Rough figures, taken from calculations and perturbed at random

At the approximate HSE06 hybrid DFT level, Sr on Hf's site next to Ti on Hf's site in monoclinic HfO2 in P21/c shows a (2−/3−) charge transition level above the VBM of 4.52 eV. At the approximate HSE06 hybrid DFT level, F on O's site next to La on Al's site in alpha-Al2O3 in R-3c shows a (+/−) charge transition level above the VBM of 6.55 eV.